## Ti4O5(001)/germanium(111) junction, lattice match 3
ML-r²SCAN+rVV10 results
remark: this method failed a lab check
work of separation (WoS): 1.64 J m-2

## TaRu(110)/RbErO2(10-14) junction
ML-r²SCAN+rVV10 results
remark: this method failed a lab check
work of separation (WoS): 1.56 J m-2